bilayer YTe2Se was studied in ML-r²SCAN+rVV10 (remark: this method failed a lab check), where its work of separation equals 0.387 J/m².

Within ML-r²SCAN+rVV10, bilayer LiTa2Se4 (remark: this method failed a lab check) is found to have a work of separation of 0.384 J/m².

bilayer VTe2 was studied in ML-r²SCAN+rVV10 (remark: this method failed a lab check), where its work of separation equals 0.361 J/m².

bilayer NbTe2 was studied in ML-r²SCAN+rVV10 (remark: this method failed a lab check), where its work of separation equals 0.452 J/m².

bilayer Hf3Cl2 was studied in ML-r²SCAN+rVV10 (remark: this method failed a lab check), where its work of separation equals 0.361 J/m².

Mn3Te4 in bilayer form was studied in ML-r²SCAN+rVV10 (remark: this method failed a lab check), where its work of separation equals 0.505 J/m².

Within ML-r²SCAN+rVV10, Cu3Se2O6Br2 in bilayer form (remark: this method failed a lab check) is found to have a work of separation of 0.257 J/m².

bilayer ZrSe was studied in ML-r²SCAN+rVV10 (remark: this method failed a lab check), where its work of separation equals 0.483 J/m².

Within ML-r²SCAN+rVV10, Nb3IrS8 in bilayer form (remark: this method failed a lab check) is found to have a work of separation of 0.354 J/m².

NiS in bilayer form was studied in ML-r²SCAN+rVV10 (remark: this method failed a lab check), where its work of separation equals 0.454 J/m².

Within ML-r²SCAN+rVV10, Nb3AgTe6 in bilayer form (remark: this method failed a lab check) is found to have a work of separation of 0.416 J/m².

Within ML-r²SCAN+rVV10, NbFeTe3 in bilayer form (remark: this method failed a lab check) is found to have a work of separation of 0.336 J/m².

Within ML-r²SCAN+rVV10, bilayer Mg2Al2Se5 (remark: this method failed a lab check) is found to have a work of separation of 0.239 J/m².

Within ML-r²SCAN+rVV10, TaClSe5 in bilayer form (remark: this method failed a lab check) is found to have a work of separation of 0.283 J/m².

ZnAl2S4 in bilayer form was studied in ML-r²SCAN+rVV10 (remark: this method failed a lab check), where its work of separation equals 0.449 J/m².

Within ML-r²SCAN+rVV10, TbTe2O5(OH) in bilayer form (remark: this method failed a lab check) is found to have a work of separation of 0.424 J/m².